ZrIr3 on ZnO(0001) by ML-r²SCAN → interfacial energy γ -0.60 J/m2
Rb₂Bi₃ (Immm, #71) by ML-r²SCAN → bulk modulus K 20.2 GPa
P63mc GaN(0001)A on Pm-3m SrTiO3(110) by ML-r2SCAN+rVV10 with HSE06 band edges → valence band discontinuity ΔE_v (positive if higher in GaN) 0.88 eV
Sn₅Te₆ (0001) surface (R3̄m, #166) by ML-r²SCAN → workfunction 5.09 eV